Formula  Method  Remark  Mean cation coordination number
amorphous Hf38Mg29Ti21La12 oxide  ML-r2SCAN+rVV10  a learned potential made the glass  5.89
amorphous Si46B44Ge10 oxide  ML-r2SCAN+rVV10  a learned potential made the glass  3.54
amorphous Si62Hf21Sr14Lu3 oxide  ML-r2SCAN+rVV10  a learned potential made the glass  4.86
a-Si₀.₇₃Zr₀.₂₁B₀.₀₆O₁.₉₇  ML-r2SCAN+rVV10  a learned potential made the glass  4.21